Formula & Symmetry & Functional & Result \\
\hline
PoS2 & No. 12 & ML-r2SCAN+rVV10 & mh* 0.61 mₑ \\
Tl5Re2Mo3Cl30 & No. 160 & ML-r2SCAN+rVV10 & mh* 6.8 mₑ \\
BaHo2CuO5 & Pnma & ML-r2SCAN & mh* 17.6 mₑ \\
CaHfS3 & Pnma & ML-r2SCAN & mh* 0.75 mₑ \\
CuTe2H & P21/c & ML-r2SCAN+rVV10 & mh* 0.64 mₑ \\
Na2La4P6O18·2H2O & No. 2 & ML-r2SCAN & mh* 7.7 mₑ \\
GaSb3Pt2Se5F10 & No. 2 & ML-r2SCAN+rVV10 & mh* 1.38 mₑ \\
Na2SrCaCl6 & No. 146 & ML-r2SCAN+rVV10 & mh* 7.0 mₑ \\
CaCrGeI5 & No. 178 & ML-r2SCAN+U+rVV10 & mh* 1.17 mₑ \\
Cu3Mg(OH)6Br2 & No. 164 & ML-r2SCAN+rVV10 & mh* 3.6 mₑ \\
Na6CoBr8 & No. 166 & ML-r2SCAN+U+rVV10 & mh* 3.09 mₑ \\
NaCd2CuS3 & No. 6 & ML-r2SCAN+rVV10, averaged at 300 K & ⟨mh*⟩ 0.96 mₑ \\
AgTiF4 & Cmmm & ML-r2SCAN+U & mh* 7.2 mₑ \\
Sr8Ca4Sb7As & No. 72 & ML-r2SCAN+rVV10 & mh* 0.70 mₑ \\
La2Y10Nb4SnSe3O26 & No. 81 & ML-r2SCAN & mh* 3.3 mₑ \\
Ag2H2I4O3 & No. 14 & ML-r2SCAN+rVV10 & mh* 1.62 mₑ \\
WP4O13 & No. 2 & ML-r2SCAN+rVV10, averaged at 300 K & ⟨mh*⟩ 14.5 mₑ \\
Nd3Al2WO9 & No. 164 & ML-r2SCAN+U & mh* 3.00 mₑ \\
C20H18B2As2O12 & No. 2 & ML-r2SCAN+rVV10 & mh* 6.7 mₑ \\
AuY5S8 & No. 5 & ML-r2SCAN+rVV10 & mh* 1.27 mₑ \\
BeF2 & No. 84 & ML-r2SCAN & mh* 8.2 mₑ \\
BiSi2Se6 & No. 2 & ML-r2SCAN & mh* 1.63 mₑ \\
Cs2PbGe & No. 24 & ML-r2SCAN & mh* 1.78 mₑ \\
Cu8AgPd3F29 & No. 84 & ML-r2SCAN+U & mh* 14.0 mₑ \\